Surrogate-model predictions for known or invented materials (not calculations):

crystal & method & remark & effective work function of the metal on the dielectric [eV] \\
\hline
amorphous ZrO$_2$–CaPt interface, with 4.5 O/nm² at the interface & ML-DFT-r2SCAN & a learned potential made the glass; this method failed a lab check & 3.9 \\
amorphous HfO$_2$–crystalline ReAu interface & ML-DFT-r2SCAN & a learned potential made the glass; this method failed a lab check & 4.7 \\
amorphous ZrO$_2$–crystalline Zr$_3$OsC$_4$ interface & ML-DFT-r2SCAN & a learned potential made the glass; this method failed a lab check & 4.2 \\
amorphous Al$_2$O$_3$–Ir$_3$Al interface, with 7 O/nm² at the interface & ML-DFT-r2SCAN & a learned potential made the glass; this method failed a lab check & 5.4 \\
amorphous Al$_2$O$_3$–TiV interface, with 7 O/nm² at the interface & ML-DFT-r2SCAN & a learned potential made the glass; this method failed a lab check & 3.7 \\
amorphous HfSiO$_4$–crystalline Mo$_3$YN$_4$ interface & ML-DFT-r2SCAN & a learned potential made the glass; this method failed a lab check & 3.9 \\
amorphous Al$_2$O$_3$–crystalline PtC interface, with 7 O/nm² at the interface & ML-DFT-r2SCAN & a learned potential made the glass; this method failed a lab check & 5.6 \\
amorphous HfSiO$_4$–PbTi interface & ML-DFT-r2SCAN & a learned potential made the glass; this method failed a lab check & 4.2 \\
amorphous HfO$_2$–Al$_3$Ca interface & ML-DFT-r2SCAN & a learned potential made the glass; this method failed a lab check & 3.3 \\
amorphous HfSiO$_4$–Bi$_3$Ta interface, with 2 O/nm² at the interface & ML-DFT-r2SCAN & a learned potential made the glass; this method failed a lab check & 4.7 \\
Nb3La on amorphous SiO2 & ML-DFT-r2SCAN & a learned potential made the glass; this method failed a lab check & 3.2 \\
amorphous HfSiO$_4$–crystalline Ti$_3$Ru interface & ML-DFT-r2SCAN & a learned potential made the glass; this method failed a lab check & 4.0 \\
amorphous HfO$_2$–AuOs interface & ML-DFT-r2SCAN & a learned potential made the glass; this method failed a lab check & 4.7 \\
amorphous Al$_2$O$_3$–La interface & ML-DFT-r2SCAN & a learned potential made the glass; this method failed a lab check & 3.5 \\
amorphous Al$_2$O$_3$–AuCr interface & ML-DFT-r2SCAN & a learned potential made the glass; this method failed a lab check & 4.5 \\
amorphous HfO$_2$–crystalline Fe$_3$In interface & ML-DFT-r2SCAN & a learned potential made the glass; this method failed a lab check & 4.2 \\
crystalline Cd on amorphous HfO2 with 7 O/nm² between them & ML-DFT-r2SCAN & a learned potential made the glass; this method failed a lab check & 5.1 \\
crystalline HfGaN2 on amorphous ZrO2 & ML-DFT-r2SCAN & a learned potential made the glass; this method failed a lab check & 3.8 \\
amorphous SiO$_2$–TiV interface & ML-DFT-r2SCAN & a learned potential made the glass; this method failed a lab check & 3.8 \\
amorphous HfSiO$_4$–crystalline W$_3$Os interface & ML-DFT-r2SCAN & a learned potential made the glass; this method failed a lab check & 4.6 \\
amorphous ZrO$_2$–BiV interface & ML-DFT-r2SCAN & a learned potential made the glass; this method failed a lab check & 4.3 \\
PtSb on amorphous Al2O3 & ML-DFT-r2SCAN & a learned potential made the glass; this method failed a lab check & 4.7 \\
amorphous Al$_2$O$_3$–Cd interface, with 4.5 O/nm² at the interface & ML-DFT-r2SCAN & a learned potential made the glass; this method failed a lab check & 5.0 \\
amorphous ZrO$_2$–crystalline TiAlC$_2$ interface, with 4.5 O/nm² at the interface & ML-DFT-r2SCAN & a learned potential made the glass; this method failed a lab check & 3.8 \\
crystalline RuTiC2 on amorphous Al2O3 with 7 O/nm² between them & ML-DFT-r2SCAN & a learned potential made the glass; this method failed a lab check & 4.8 \\
amorphous Al$_2$O$_3$–crystalline NbTiN$_2$ interface, with 2 O/nm² at the interface & ML-DFT-r2SCAN & a learned potential made the glass; this method failed a lab check & 4.5 \\
amorphous HfSiO$_4$–RuTi interface, with 2 O/nm² at the interface & ML-DFT-r2SCAN & a learned potential made the glass; this method failed a lab check & 4.3 \\
amorphous Al$_2$O$_3$–Tc$_3$Al interface & ML-DFT-r2SCAN & a learned potential made the glass; this method failed a lab check & 4.1 \\
amorphous ZrO$_2$–TiNi interface & ML-DFT-r2SCAN & a learned potential made the glass; this method failed a lab check & 3.8 \\
amorphous HfO$_2$–crystalline IrMo interface, with 7 O/nm² at the interface & ML-DFT-r2SCAN & a learned potential made the glass; this method failed a lab check & 5.3 \\
amorphous ZrO$_2$–Ca$_3$Cr interface & ML-DFT-r2SCAN & a learned potential made the glass; this method failed a lab check & 3.6 \\
amorphous HfO$_2$–Hf$_3$Si interface, with 4.5 O/nm² at the interface & ML-DFT-r2SCAN & a learned potential made the glass; this method failed a lab check & 3.6 \\